Estimated by a model fitted to DFT

Compound	Space group	System	Method	Migration barrier [eV]
corundum aluminium oxide	-	Mn_i migration, 2+ charge state	ML-predicted r²SCAN	3.51
polar orthorhombic hafnium dioxide	-	Au_i migration, 2+ charge state	surrogate r²SCAN	1.74
3C-carborundum	-	migration of the Co_Si–V_Si pair, 1+ charge state	ML-HSE	5.85
bcc tantalum metal	-	migration of the Ga_Ta–V_Ta pair	ML-predicted r²SCAN	0.95
zinc-blende gallium(III) antimonide	-	migration of the Cu_Ga–V_Ga pair, 1- charge state	estimated r²SCAN	1.6
monoclinic zirconium oxide	-	migration of the C_O–V_O pair, 2+ charge state	surrogate r²SCAN	2.23
α-quartz germanium oxide	-	C_i migration, 2- charge state	ML-r²SCAN	1.89
wurtzite zinc(II) oxide	-	migration of the Fe_Zn–V_Zn pair, 1+ charge state	estimated HSE	1.68
bixbyite yttrium(III) oxide	-	Na_i migration, 1+ charge state	ML-estimated r²SCAN	1.43
wurtzite aluminium nitride	-	migration of the P_N–V_N pair, 1- charge state	ML-predicted r²SCAN	4.94
zinc-blende aluminium arsenide	-	interstitial vanadium diffusion, neutral charge state	ML-estimated HSE	1.51
WSe2	P63/mmc	As migration by the interstitial mechanism, bulk 2H, charge 0	ML-estimated r²SCAN	0.75
GaN	P63mc	Fe migration by the interstitial mechanism, wurtzite, charge +3	ML-predicted HSE	1.59
zinc-blende ZnSe	-	Ni_i migration, 2+ charge state	surrogate HSE	0.56
rhombohedral yttrium oxide fluoride	-	Ta_i migration, 5+ charge state	estimated r²SCAN	2.75
zinc-blende cadmium(II) telluride	-	migration of the Ge_Cd–V_Cd pair, neutral charge state	ML-predicted r²SCAN	1.73